{"compound": "trigonal K2Ca3In10BiTe16", "space_group": "No. 164", "method": "ML-r²SCAN", "bulk modulus B [GPa]": 29}
{"compound": "tetragonal HfZr2Te3Se3", "space_group": "No. 139", "method": "ML-r²SCAN+rVV10", "bulk modulus B [GPa]": 33}
{"compound": "tetragonal Y4Ti3SiNi6Ge2", "space_group": "No. 99", "method": "ML-r²SCAN", "bulk modulus B [GPa]": 114}
{"compound": "cubic Pt2ZnIn", "space_group": "No. 225", "method": "ML-r²SCAN", "bulk modulus B [GPa]": 175}
{"compound": "orthorhombic Rh3Al5B", "space_group": "No. 63", "method": "ML-r²SCAN", "bulk modulus B [GPa]": 167}
{"compound": "triclinic In3Al8AsP12", "space_group": "No. 1", "method": "ML-r²SCAN", "bulk modulus B [GPa]": 79}
{"compound": "orthorhombic V6WCr", "space_group": "No. 65", "method": "ML-r²SCAN", "bulk modulus B [GPa]": 172}
{"compound": "hexagonal La3MnAlS7", "space_group": "No. 173", "method": "ML-PBEsol", "bulk modulus B [GPa]": 61}